Throughout this document, values are a machine-learned model's estimates of what the named functional would produce, not calculations or measurements. Some random noise has been added.

For reference, the surrogate HSE06 defect-defect binding energy for the O-on-Se substitution directly beside a single N interstitial in ZnSe (remark: all defects neutral) is about 1.1 eV.
The table lists the surrogate HSE06 interstitial trapping energy (energy before capture minus energy after, neutral charge states throughout) for a vacancy decorated with two As on adjacent substitutional sites in Si (Fd-3m) with one Zr atom in an interstitial position attached as 2.4 eV.
For N occupying one Ge site located at the Ge(111)/Gd3Si5 boundary (remark: an idealized interface), surrogate r2SCAN gives the segregation energy per dopant atom as -2.1 eV.
With exchange and correlation described by surrogate HSE06, the neutral complex binding energy for the Se-on-Si substitution in the first coordination shell of W at an interstitial site in Si is about 0.6 eV.
For the complex binding energy (sum of the two neutral formation energies minus that of the neutral pair) for SiGe, ordered as zinc blende (the real alloy is random) containing Pd at an interstitial site and Zn occupying one Ge site as nearest neighbours, the surrogate HSE06 value is about 1.19 eV.
The segregation energy (negative when the best interface site is more stable than a site inside the semiconductor) that surrogate r2SCAN assigns to W at an interstitial site placed at the Er5Si3-on-Si(111) interface (remark: an idealized interface) is -2.4 eV.
For amorphous Al2O3 on Si(001) with Zn at an interstitial site at the interface (remark: an idealized interface; a learned potential made the glass), we find the surrogate r2SCAN segregation energy (negative when the best interface site is more stable than a site inside the semiconductor) to be -0.9 eV.
For a system consisting of one F atom in place of a host As atom in the first coordination shell of interstitial Fe in InGaAs2, the surrogate HSE06 pair stabilization energy (energy saved by combining two neutral defects into a neutral complex) is about 1.6 eV.
As for Ge (Fd-3m) containing interstitial W and a single Cl interstitial as nearest neighbours, the neutral-state binding energy with surrogate HSE06 comes out at 0.3 eV.
In surrogate r2SCAN, the relaxed separation work (lower of the values for leaving the impurity on the film or on the substrate) associated with a film of Rh(111) on β-gallia-type Ga2O3(010) with 13.8 Cr atoms per square nanometre at the interface (remark: not checked against measurements) is 3.1 J/m2.
Checked the surrogate r2SCAN solute segregation energy (energy with the dopant at its preferred interface site less that with it in the semiconductor) for an interface between HfSn and Si(001) containing an extra Hf atom between lattice sites (remark: an idealized interface) and got -3.21 eV.
Next is the complex formed when the B interstitial joins the dopant-decorated vacancy Si2V in Ge, where surrogate HSE06 puts the trap binding energy (last interstitial only, all species neutral, positive if trapped) at 6.0 eV.
What does surrogate r2SCAN give for the work of separation after relaxation of Sb(0001) in contact with TaSi2(10-11) (C40 structure) across an interface containing 3.4e14 O atoms per square centimetre (remark: not checked against measurements)? 0.45 J/m2.
Surrogate HSE06 predicts the complex binding energy (sum of the two neutral formation energies minus that of the neutral pair) for Mg at a site normally held by Ga in the first coordination shell of an interstitial W atom in GaN (P63mc) to be about 4.0 eV.
For the pair binding energy of the Na_i defect and one Be atom in place of a host Ge atom on neighbouring sites in Ge (Fd-3m) (remark: all defects neutral), surrogate HSE06 yields 1.2 eV.
The surrogate r2SCAN prediction for the work of separation after relaxation of a layer of Sn(100) on a substrate of molybdenum disilicide-type WSi2(001) with Cl at 1.08 monolayer coverage sandwiched between them (remark: not checked against measurements) is 0.49 J/m².
The surrogate r2SCAN value of the work of separation for the In(101)/Hf-ended HfB2(0001) (aluminium diboride structure) boundary decorated with 1.2e15 Cr atoms per square centimetre (remark: not checked against measurements) is 2.8 J/m².
